The numbers that follow are not calculations or measurements: all are machine-learned estimates of what the specified method would give. Some random noise has been added.

For the dopant segregation energy (best interface site relative to the semiconductor interior, negative if the interface is preferred) of an interstitial W atom at the buried interface of Os-covered SiGe(001) (remark: an idealized interface), ML-estimated r2SCAN yields -2.4 eV.
Result for an extra Li atom between lattice sites placed at the Ni3Si-on-SiGe(001) interface (remark: an idealized interface), ML-estimated r2SCAN level, segregation energy per atom (most stable interface position minus a position inside the semiconductor): about -1.0 eV.
ML-estimated r2SCAN | the W interstitial in the interfacial region of Ti/Si(001) (remark: an idealized interface) | dopant segregation energy | -3.7 eV
Checked the ML-estimated r2SCAN segregation energy (dopant energy at the best interface site minus that inside the semiconductor) for a single Al interstitial at the plane of contact between Hf2Si and Ge(001) (remark: an idealized interface) and got about -2.85 eV.
Based on ML-estimated r2SCAN, the segregation energy (final minus initial energy as the dopant leaves the semiconductor interior for the best interface site) for the Ag_i defect at the boundary between Si(001) and a film of PdGe (remark: an idealized interface) is estimated at -2.1 eV.
In the case of Te substituting for Si sitting between the Cr film and the Si(001) surface (remark: an idealized interface), the interfacial segregation energy from ML-estimated r2SCAN is -1.4 eV.
The predicted dopant segregation energy for the O_i defect sitting between the Mo3Ge film and the Ge(111) surface (remark: an idealized interface), using ML-estimated r2SCAN, is -0.2 eV.
With ML-estimated r2SCAN, the segregation energy per atom (most stable interface position minus a position inside the semiconductor) for Se at a site normally held by Si in the interfacial region of Co/SiGe(110) (remark: an idealized interface) is about -1.84 eV.
Density functional theory with ML-estimated r2SCAN puts the bulk-to-interface segregation energy for the EuSi2 (ThSi2 type)/Si(001) heterointerface hosting the Mg-on-Si substitution (remark: an idealized interface) at -3.3 eV.
For the RhSi (FeSi type)/Si(110) interface with Sb occupying one Si site (remark: an idealized interface), ML-estimated r2SCAN gives the segregation energy (dopant energy at the best interface site minus that inside the semiconductor) as about -0.4 eV.
Note that the ML-estimated r2SCAN segregation energy per dopant atom for one Zr atom in an interstitial position at an interface site in the Al/SiGe(110) stack (remark: an idealized interface) is about -1.67 eV.
